At the ML-r2SCAN level, tetragonal Mo3Ta2Nb (P4/mmm, no. 123) shows a Young's modulus of 210 GPa. According to ML-r²SCAN+rVV10, orthorhombic Zn2SiTe3 (Imm2, no. 44) has a Young's modulus of 60 GPa. According to ML-r2SCAN, trigonal AuTlAl2F12 (P-3, no. 147) has a Young's modulus of 64 GPa. At the ML-r2SCAN level, orthorhombic PtNiMnU (Pmmm, no. 47) shows a Young's modulus of 138 GPa. At the ML-r2SCAN level, rhombohedral Al4PdZrGe2 (R-3m, no. 166) shows a Young's modulus of 145 GPa. According to ML-r2SCAN, La3Lu3Ga3Co3Si4 (Pmm2) has a Young's modulus of 129 GPa. At the ML-r²SCAN+rVV10 level, orthorhombic Au2GeS3 (Cmc21, no. 36) shows a Young's modulus of 32.0 GPa. According to ML-r2SCAN, monoclinic NbMg15Ge16O48 (Cm, no. 8) has a Young's modulus of 258 GPa. At the ML-r2SCAN level, triclinic Ge15RuO32 (P1, no. 1) shows a Young's modulus of 298 GPa. According to ML-r2SCAN, tetragonal Ag3Sc2La6Ca4 (I-42m, no. 121) has a Young's modulus of 36.3 GPa. According to ML-r²SCAN+D4, orthorhombic GaZn3Si4Te4 (I212121, no. 24) has a Young's modulus of 74 GPa. At the ML-PBEsol level, cubic RhIr7 (Fm-3m, no. 225) shows a Young's modulus of 557 GPa. At the ML-r2SCAN level, TaAlWO7 (Fmm2) shows a Young's modulus of 246 GPa. At the ML-r2SCAN level, IrFe6Ge6 (P6/mmm) shows a Young's modulus of 183 GPa. At the ML-r2SCAN level, trigonal Ga2Rh2MgSr (P-3m1, no. 164) shows a Young's modulus of 107 GPa. At the ML-r²SCAN+U level, triclinic Pa4PO12 (P1, no. 1) shows a Young's modulus of 120 GPa.